{"compound": "NaTaO3/LaScO3 on SrTiO3(001)", "method": "an ML model of a dielectric-dependent hybrid+SOC", "remark": "this method failed a lab check", "valence band lineup (NaTaO3 measured from LaScO3) [eV]": -0.36}
{"compound": "a-Te0.69Si0.19Ge0.12", "method": "ML-r2SCAN+rVV10", "remark": "a learned potential made the glass", "E_form [eV/atom]": 0.05}